Estimated by a model fitted to DFT

Formula; Space group; Case; Functional; Remark; Result
Ga1 In1 O4 Zn1; P2/m, No. 10; Ga on the Zn site adjacent to an Y atom occupying an In lattice site, ordered alloy phase; surrogate HSE06; -; E_bind (positive if bound) for (Ga(Zn)–Y(In))• from Ga(Zn)• + Y(In)× 0.04 eV
Hf1 O2; Pca2₁, No. 29; Lu atom occupying a Hf lattice site adjacent to a Na interstitial; surrogate HSE06; shallow levels aren't counted; (0/+1) level relative to the valence band maximum 0.42 eV
β-Si3N4; P63/m; Fe on Si's site next to Li on Si's site; estimated HSE06; shallow levels aren't counted; (−3/−2) level relative to the valence band maximum 2.51 eV
rutile TiO2; P42/mnm; Al on Ti's site next to interstitial Ni; ML-predicted HSE06; -; E_bind (positive if bound) for (Al(Ti)–Niᵢ)′ from Al(Ti)′ + Niᵢ× 0.26 eV